Estimated by a model fitted to DFT

compound & space group & system & theory & remark & result \\
\hline
monoclinic HfO2 & P21/c & nearest-neighbor pair of a H interstitial and interstitial Be & ML-HSE06 & shallow levels aren't counted & CBM-referenced depth of ε(+1/-1) 0.81 eV \\
α-quartz SiO2 & P3221 & Mg on Si's site next to interstitial vanadium (V, which isn't a vacancy) & ML-HSE06 hybrid DFT & shallow levels aren't counted & (+1/0) level's depth below the conduction band minimum 4.37 eV \\
silicon & - & Ag on Si's site next to Pd on Si's site & surrogate HSE06 & shallow levels aren't counted & 0/-1 thermodynamic level below the CBM 0.52 eV \\